Properties predicted by machine learning for real and hypothetical materials (not simulated directly):

We ran ML-r²SCAN on TiRuZn₂ (space group I4/mmm) and found that its estimated band-gap energy is 0.00 eV.